A fitted model's guesses for known or invented materials (not calculations)

Task: estimate the ML-r²SCAN+rVV10 shifted to the HSE06 gap result for As2Au2S7Sb (C2/m).
Answer: photon energy hν at the 1 per micron onset of direct absorption 1.21 eV

Task: estimate the ML-r2SCAN result for Ca2InO5Y (Cmc2_1) (temperature: 300 K).
Answer: percent of heat-carrying phonon scattering due to four-phonon processes 12.6

Q: What does ML-r²SCAN+rVV10 give for As6Mn2S12Ta (P2_1)?
A: The energy offset ΔE to the next same-spin valence band is 0.027 eV.

Q: What does ML-r²SCAN+rVV10 give for TaTe2 (Fmm2)?
A: The imaginary dielectric function ε_2(633 nm) is 6.3.